{"formula": "cubic manganese iron antimonide (MnFeSb)", "sg": "F-43m, no. 216", "case": "(111)-oriented surface", "xc": "ML-DFT-r2SCAN", "work function [eV]": 4.04}
{"formula": "WSe2 monolayer contacted by Ru (10-11)", "xc": "ML-r2SCAN+rVV10", "work per unit area to rigidly separate the interface [J/m^2]": 1.33}
{"formula": "orthorhombic tin monosulfide", "sg": "Pnma, no. 62", "case": "N-on-S substitution", "xc": "ML-r2SCAN+rVV10 with HSE06 band edges", "remark": "further charges may be stable", "transition level ε(-1/0) measured from the VBM [eV]": 0.02}
{"formula": "tetragonal magnesium silicide (Mg8Si)", "sg": "P4/m, no. 83", "case": "Mg–Si antisite pair, charge: 0", "xc": "ML-DFT-r2SCAN", "energy required to interchange two atoms on nearby lattice sites [eV]": 0.33}
{"formula": "Sr3Sn2Te5", "sg": "C2/m", "case": "neutral Te vacancy, Te-rich", "xc": "ML-r2SCAN+rVV10", "defect formation energy [eV]": 3.20}
{"formula": "Zr2Ga", "sg": "I4/mcm", "case": "(211) surface", "xc": "ML-DFT-r2SCAN", "work function [eV]": 4.02}
{"formula": "Sc5Si3 contact to GaN (10-10)", "xc": "ML-r2SCAN with HSE06 band edges", "remark": "this method failed a lab check", "electron Schottky barrier [eV]": 0.75}
{"formula": "orthorhombic Ho2Zn6Th2O6S7(010) slab", "sg": "Amm2, no. 38", "xc": "ML-DFT-r2SCAN", "specific surface energy [J/m^2]": 0.85}
{"formula": "orthorhombic Si14Ge3", "sg": "Fdd2, no. 43", "xc": "ML-DFT-r2SCAN", "bulk modulus B [GPa]": 87}
{"formula": "FeUO4", "sg": "Imma", "xc": "ML-r2SCAN+U and HSE06", "εs": 18.2}
{"formula": "amorphous Mg0.8Zr0.2O1.2 on GaN", "xc": "ML-r2SCAN with hybrid band edges", "remark": "a learned potential made the glass; this method failed a lab check", "conduction band offset (CBO, barrier for electrons) [eV]": 1.27}
{"formula": "cubic gallium phosphide", "sg": "F-43m, no. 216", "case": "Ga vacancy, in the growth that favours it most", "xc": "ML-r2SCAN with HSE06 band edges", "remark": "further charges may be stable", "defect formation energy E^f for a mid-gap Fermi level [eV]": 2.86}